formula; space group; case; theory; remark; result
Mg6Cu16Si7-type Hf6Ni16Ge7; -; -; ML-r2SCAN meta-GGA; -; room-temperature resistivity 71 μΩ cm
InGaP2 (001) covered by HfRh3; -; -; ML-r2SCAN meta-GGA; -; interface energy per unit area -0.24 J m-2
As3 Mn4 Te1; Cmmm, no. 65; (2 2 1)-oriented surface; ML-r2SCAN meta-GGA; -; workfunction 4.56 eV
Al1 Ge1 Te1; P-3m1, no. 164; -; ML-HSE06+D3; -; electronic part of the relative permittivity (ε_el) 8.8
Hf5 N5 Zr1; C2/m, no. 12; (2 0 1)-oriented surface; ML-r2SCAN meta-GGA; -; workfunction 2.89 eV
amorphous As28Sb27S32Te13; -; -; ML-r2SCAN+rVV10; a learned potential made the glass; Young's modulus E 20.8 GPa
amorphous Ta2O5/Al2O3-doped SiO2 (12.1 mol% Ta2O5 and 2.9 mol% Al2O3); -; -; an ML model of a learned potential; -; volumetric mass density 3.20 g/cm3
GeS; Pnma; -; ML-r2SCAN+rVV10; -; average lattice thermal conductivity κ_L at 300 K without isotope scattering (Boltzmann transport equation, r2SCAN) 6.2 W/m-K
Mg6 O8 Ti1; Fm-3m, no. 225; -; ML-r2SCAN meta-GGA; -; electronic part of the relative permittivity (ε_el) 3.28
Br3 O1 Ti8; Cmmm, no. 65; (0 2 1)-oriented surface; ML-r2SCAN meta-GGA; -; surface energy 0.84 J m-2
Ag2Be2SnS5; P21/c; -; ML-r2SCAN+rVV10; without LO-TO splitting; highest optical phonon frequency at Γ 612 1/cm
YMg7ZrAl; P-6m2; -; ML-r2SCAN meta-GGA; -; bulk modulus K 49.2 GPa
In2Te3; Cc; Te on In's site, in the growth that favours it most; ML-r2SCAN with HSE06 band edges; further charges may be stable; formation energy with the Fermi level at midgap 1.03 eV
CaZr0.5Sn0.5O3/SrZr0.5Sn0.5O3 on SrTiO3(001); -; -; an ML model of a dielectric-dependent hybrid + SOC; this method failed a lab check; electron barrier from CaZr0.5Sn0.5O3 into SrZr0.5Sn0.5O3 0.09 eV
Cu4 O7 V1; Cm, no. 8; (1 1 -1)-oriented surface; ML-r2SCAN meta-GGA; -; IP 6.50 eV
zirconium monosulfide; P6_3/mmc, no. 194; (10-11)-oriented surface; ML-r2SCAN meta-GGA; -; workfunction 3.38 eV
1L-MoSSe (S side down) in contact with IrTe2; -; -; ML-r2SCAN+rVV10 with HSE06 band edges; this method failed a lab check; electron injection barrier 0.57 eV
Pd3 Tc2; I4/mmm, no. 139; -; ML-r2SCAN+rVV10; -; estimated E_gap 0.00 eV
Te8 Zr9; Imm2, no. 44; (0 1 1)-oriented surface; ML-r2SCAN meta-GGA; -; workfunction 3.69 eV
Dy2Sn2O7; Fd-3m; O migration by the vacancy mechanism, charge: -2, path: the easiest; ML-HSE06 on a learned potential's paths; -; activation barrier for hopping 0.77 eV
Rb2 S4 U1; I4/mmm, no. 139; -; ML-HSE06 hybrid DFT; -; estimated E_gap 1.30 eV
ordered Sr0.5Ca0.5YS2; P2/m, no. 10; -; ML-HSE06 hybrid DFT; -; estimated E_gap 0.00 eV
La2MgZnTe5; Cmc21; -; ML-r2SCAN meta-GGA; -; electronic part of the relative permittivity (ε_el) 9.6
2L-AlSe; -; -; ML-r2SCAN+rVV10; this method failed a lab check; reversible work of separation per unit interface area 0.224 J m-2